Estimates, from a fitted model

ML-estimated bulk modulus [GPa]
Na4TiF8 = 38
SrMn3As4O14 = 90
CdClF = 49
TlCl3 (thallium(III) chloride) [Pnma] = 13
Li3TbGe2O7 = 90
GeC = 200
InSe2 = 32
ZrB0.615C0.205 = 160